BaCo(SeO₃)₂ (C2/c, no. 15) by ML-r2SCAN+U => effective mass of electrons 8.3 m₀
TiTl₄Hg₇Pb₁₄Cl₁₄O₁₈ (Cc, no. 9) by ML-r2SCAN+rVV10 => effective mass of electrons 0.93 m₀
Ca2Ti9Ag2As14Pt12 (C2) by ML-r²SCAN => effective mass of electrons 1.10 m₀
Y₇CuH₁₅C₆N₂O₇ (P1̄, no. 2) by ML-r2SCAN+rVV10 => effective mass of electrons 8.4 m₀
BaGaAlO4 (P63) by ML-r²SCAN => effective mass of electrons 0.43 m₀
As₆H₁₃Cl₂NO₂PtS (P1̄, no. 2) by ML-r2SCAN+rVV10 => effective mass of electrons 1.50 m₀
Cu₃RhF₉ (Cc, no. 9) by ML-r²SCAN => effective mass of electrons 14.7 m₀
ScInHfSe4 (P21/m) by ML-r2SCAN+rVV10 => effective mass of electrons 0.69 m₀
LiCuBr2 (I-42d) by ML-r2SCAN+rVV10 => effective mass of electrons 0.32 m₀
ordered Y₆MgSn₁.₅Ge₀.₅S₁₄ (P3, no. 143) by ML-r²SCAN => effective mass of electrons 1.67 m₀
C₆H₁₀Br₄O₄ (P1̄, no. 2) by ML-r2SCAN+rVV10 => effective mass of electrons 3.9 m₀
O₁₁H₈N₂S (P2₁, no. 4) by ML-r2SCAN+rVV10 => effective mass of electrons 15.9 m₀
WSb14O24 (P1) by ML-r²SCAN => effective mass of electrons 3.0 m₀
ThV₂O₇ (P2₁/c, no. 14) by ML-r²SCAN => effective mass of electrons 5.4 m₀
K₂BaSrTl₂Cd₃F₁₄ (Cm, no. 8) by ML-r²SCAN => effective mass of electrons 0.91 m₀
SrCaSbH (P4/nmm, no. 129) by ML-r²SCAN => effective mass of electrons 0.43 m₀
Sr₅(AsO₄)₃Cl (P6₃/m, no. 176) by ML-r²SCAN => effective mass of electrons 0.46 m₀
C₆H₆AgNbS₄ (P2₁/c, no. 14) by ML-r2SCAN+rVV10 => effective mass of electrons 4.8 m₀
CuC₂N₈·H₂O (C2/c, no. 15) by ML-r²SCAN => effective mass of electrons 20.8 m₀
Si₆H₈CuN₆O₈ (P2₁/c, no. 14) by ML-r2SCAN+rVV10 => effective mass of electrons 29 m₀
ordered Li₀.₅Rb₀.₅S (Imm2, no. 44) by ML-r2SCAN+rVV10 => effective mass of electrons 0.57 m₀
TlZnAlF₆ (C2, no. 5) by ML-r²SCAN => effective mass of electrons 1.05 m₀
Gd₁₅Fe₂B₃Se₆S₉O₁₅ (P1̄, no. 2) by ML-r²SCAN => effective mass of electrons 10.1 m₀
Sr₂BeSbP (Cmc2₁, no. 36) by ML-r2SCAN+rVV10 => effective mass of electrons 0.45 m₀